Machine-learning estimates, not calculations

Within estimated r2SCAN+rVV10, a film of Gd2BiO2(101) on YIr2(100) is found to have a work of separation of 2.35 J m⁻². Within estimated r2SCAN+rVV10, Pm-3m YZn(100) on Fm-3m ZrO2(110) (remark: this method failed a lab check: work of separation) is found to have a work of separation of 2.45 J m⁻². Fd-3m ZrW2(110) on I4/mcm Mo2B(101) was studied in estimated r2SCAN+rVV10, where its work of separation equals 6.65 J m⁻². Within estimated r2SCAN+rVV10, Pm-3m ZrRh3(110) on R-3m Ba3V2O8(0001) (remark: this method failed a lab check: work of separation) is found to have a work of separation of 1.09 J m⁻². a film of La2BiO2(101) on tin disulfide (0001) was studied in estimated r2SCAN+rVV10 (remark: this method failed a lab check: work of separation), where its work of separation equals 0.97 J m⁻². Within estimated r2SCAN+rVV10, a film of monoclinic bismuth vanadate (110) on barium bromide (101) is found to have a work of separation of 0.51 J m⁻². Within estimated r2SCAN+rVV10, I4/mcm Fe2B(101) on Pbam Ti9Se2(010) is found to have a work of separation of 3.2 J m⁻². Within estimated r2SCAN+rVV10, a film of LiTa3O8(010) on SrCaSi(100) is found to have a work of separation of 1.58 J m⁻². a film of gold(100) on magnesium niobate (100) was studied in estimated r2SCAN+rVV10 (remark: this method failed a lab check: work of separation), where its work of separation equals 0.75 J m⁻². Within estimated r2SCAN+rVV10, Fm-3m Au(111) on P63/mmc Cd(0001) is found to have a work of separation of 2 J m⁻². Within estimated r2SCAN+rVV10, a film of copper disulfide (100) on Co2FeAl(110) is found to have a work of separation of 2.25 J m⁻². Within estimated r2SCAN+rVV10, a film of MgPd(111) on protactinium oxytribromide (10-1) (remark: this method failed a lab check: work of separation) is found to have a work of separation of 0.53 J m⁻². P-4m2 InGaSb2(100) [zincblende (110)] on Fd-3m MgAl2O4(110) was studied in estimated r2SCAN+rVV10, where its work of separation equals 0.59 J m⁻². a film of titanium monosilicide (001) on cobalt monosilicide (100) was studied in estimated r2SCAN+rVV10, where its work of separation equals 2.88 J m⁻². a film of cubic lanthanum(100) on cubic zirconia(110) was studied in estimated r2SCAN+rVV10 (remark: this method failed a lab check: work of separation), where its work of separation equals 1.68 J m⁻². a film of niobium(110) on titanium nickel tin (110) was studied in estimated r2SCAN+rVV10 (remark: this method failed a lab check: work of separation), where its work of separation equals 3.71 J m⁻². Within estimated r2SCAN+rVV10, a film of Pt2B(0001) on magnesium oxide (100) (remark: this method failed a lab check: work of separation) is found to have a work of separation of 1.09 J m⁻². a film of tantalum diarsenide (10-1) on chromium dioxide (100) was studied in estimated r2SCAN+rVV10, where its work of separation equals 1.14 J m⁻². Within estimated r2SCAN+rVV10, Pm-3m PdCu3(110) on Pca21 ZrO2(100) (remark: this method failed a lab check: work of separation) is found to have a work of separation of 1.3 J m⁻². a film of diplatinum silicide (100) on calcium cyanamide (11-20) was studied in estimated r2SCAN+rVV10 (remark: this method failed a lab check: work of separation), where its work of separation equals 0.87 J m⁻². Within estimated r2SCAN+rVV10, a film of diiron boride (101) on magnesium iodide (0001) (remark: this method failed a lab check: work of separation) is found to have a work of separation of 0.08 J m⁻². Within estimated r2SCAN+rVV10, a film of ScRh3(110) on copper zinc germanium sulfide (110) (remark: this method failed a lab check: work of separation) is found to have a work of separation of 2.81 J m⁻². Within estimated r2SCAN+rVV10, a film of scandium borate (10-11) on zinc hexafluorostannate (01-12) is found to have a work of separation of 0.73 J m⁻². a film of AuSn(10-11) on ZnPdF6(12-32) was studied in estimated r2SCAN+rVV10 (remark: this method failed a lab check: work of separation), where its work of separation equals 2.39 J m⁻². a film of tantalum(111) on NbRh3(111) was studied in estimated r2SCAN+rVV10, where its work of separation equals 4.69 J m⁻². a film of lutetium titanate (110) on VFeSb(110) was studied in estimated r2SCAN+rVV10, where its work of separation equals 1.31 J m⁻². Within estimated r2SCAN+rVV10, a film of Pd3Te2(021) on hexagonal cobalt(0001) is found to have a work of separation of 2.66 J m⁻². Within estimated r2SCAN+rVV10, P-3m1 Pr2O3(0001) on P41212 SiO2(101) is found to have a work of separation of 2.28 J m⁻². Within estimated r2SCAN+rVV10, a film of LuIr2(110) on barium triselenide (100) (remark: this method failed a lab check: work of separation) is found to have a work of separation of 2.59 J m⁻². a film of dirhodium phosphide (111) on yttrium diboride (10-11) was studied in estimated r2SCAN+rVV10, where its work of separation equals 2.88 J m⁻². a film of Ba2ZnAs2(010) on cesium chloride (110) was studied in estimated r2SCAN+rVV10, where its work of separation equals 0.42 J m⁻². Within estimated r2SCAN+rVV10, a film of Sm2O2Te(103) on barium stannate (110) is found to have a work of separation of 1.54 J m⁻².